Estimated by a model fitted to DFT

At the ML-r2SCAN+rVV10 level, TaB2(10-11)/SrBiO3(10-1) (remark: this method failed a lab check: work of separation) shows a separation work of 2.8 J m⁻². According to ML-r2SCAN+rVV10, Ti3AlC(110)/NbSi2(10-10) has a separation work of 4.4 J m⁻². According to ML-r2SCAN+rVV10, Ir4Si5(10-1)/Sb(0001) has a separation work of 1 J m⁻². According to ML-r2SCAN+rVV10, P63/mmc AuSn(0001) on R-3m TlBiTe2(0001) (remark: this method failed a lab check: work of separation) has a separation work of 0.5 J m⁻². At the ML-r2SCAN+rVV10 level, Ta(110)/Pt3Te4(0001) shows a separation work of 2.2 J m⁻². According to ML-r2SCAN+rVV10, WSi2(001)/AlO2H(100) (remark: this method failed a lab check: work of separation) has a separation work of 0.4 J m⁻². According to ML-r2SCAN+rVV10, VRh3(110)/NaScO2(10-14) (remark: this method failed a lab check: work of separation) has a separation work of 1.3 J m⁻². At the ML-r2SCAN+rVV10 level, YGe3(010)/CaF2(110) (remark: this method failed a lab check: work of separation) shows a separation work of 1.3 J m⁻². According to ML-r2SCAN+rVV10, Au(100)/TaSi2(0001) has a separation work of 2.9 J m⁻². At the ML-r2SCAN+rVV10 level, HoN(100)/ZnAs2(100) shows a separation work of 0.8 J m⁻². At the ML-r2SCAN+rVV10 level, PtTe2(0001)/CdSnP2(110) (remark: this method failed a lab check: work of separation) shows a separation work of 0.4 J m⁻². According to ML-r2SCAN+rVV10, TiSi(210)/ErSb(100) has a separation work of 1.4 J m⁻².